Surrogate-model predictions

LaZn(100) [Pm-3m]/ZrSi2(021) [Cmcm] interface | estimated r2SCAN+rVV10 | interface separation energy: 2.59 J/m2
Fd-3m PrPt2(100) on Pm-3m Ba3SnO(100) | estimated r2SCAN+rVV10 | interface separation energy: 2.24 J/m2